Surrogate-model predictions (not calculations)

[ML-r2SCAN] ZnMnS2 (space group P42/mnm), temp. 300 K: lattice thermal conductivity κ_l in the absence of isotopic disorder = 13.6 W m⁻¹ K⁻¹
[ML-r2SCAN] MgZr(BO3)2 (space group R-3), temp. 300 K: lattice thermal conductivity κ_l in the absence of isotopic disorder = 9.6 W m⁻¹ K⁻¹
[ML-r2SCAN] K2ThSeS2 (space group C2/m), temperature: 300: average lattice thermal conductivity κ_L at 300 K without isotope scattering (Boltzmann transport equation, r2SCAN) = 1.88 W m⁻¹ K⁻¹
[ML-r2SCAN] BaZrSi2O7 (space group Pbca), at 300 K: lattice thermal conductivity κ_l in the absence of isotopic disorder = 2.35 W m⁻¹ K⁻¹
[ML-r2SCAN] MgIn2GeN4 (space group I-42m), temp. 300 K: lattice thermal conductivity κ_l in the absence of isotopic disorder = 56 W m⁻¹ K⁻¹
[ML-r2SCAN] La3EuSn4F28 (space group P212121), temp. 300 K: lattice thermal conductivity κ_l in the absence of isotopic disorder = 0.88 W m⁻¹ K⁻¹
[ML-r2SCAN+rVV10] Ca2SSe (space group R-3m), temp. 300 K: lattice thermal conductivity κ_l in the absence of isotopic disorder = 11.6 W m⁻¹ K⁻¹
[ML-r2SCAN] Ba2Ga2SbAs17 (space group P-1), temperature: 300: average lattice thermal conductivity κ_L at 300 K without isotope scattering (Boltzmann transport equation, r2SCAN) = 1.02 W m⁻¹ K⁻¹
[ML-r2SCAN+rVV10] CaBrCl (space group P3m1), temp. 300 K: lattice thermal conductivity κ_l in the absence of isotopic disorder = 3.3 W m⁻¹ K⁻¹
[ML-r2SCAN] NaLaScSbO6 (space group Pc): average lattice thermal conductivity κ_L at 300 K without isotope scattering (Boltzmann transport equation, r2SCAN) = 3.4 W m⁻¹ K⁻¹
[ML-r2SCAN] CsGa(SeO4)2 (space group C2/m), temp. 300 K: lattice thermal conductivity κ_l in the absence of isotopic disorder = 1.43 W m⁻¹ K⁻¹
[ML-r2SCAN] Li4Mg2Mo4O17 (space group Pa-3), at 300 K: lattice thermal conductivity κ_l in the absence of isotopic disorder = 1.36 W m⁻¹ K⁻¹
[ML-r2SCAN] MgTlRh3F12 (space group P-31c), temp. 300 K: lattice thermal conductivity κ_l in the absence of isotopic disorder = 1.87 W m⁻¹ K⁻¹
[ML-r2SCAN+rVV10] Zn2GaSe3I (space group Pmn21), temperature: 300: average lattice thermal conductivity κ_L at 300 K without isotope scattering (Boltzmann transport equation, r2SCAN) = 3.4 W m⁻¹ K⁻¹
[ML-r2SCAN] La6SeO12 (space group R-3): average lattice thermal conductivity κ_L at 300 K without isotope scattering (Boltzmann transport equation, r2SCAN) = 3.9 W m⁻¹ K⁻¹
[ML-r2SCAN] Sc6Al2BN9 (space group P-1): average lattice thermal conductivity κ_L at 300 K without isotope scattering (Boltzmann transport equation, r2SCAN) = 8.2 W m⁻¹ K⁻¹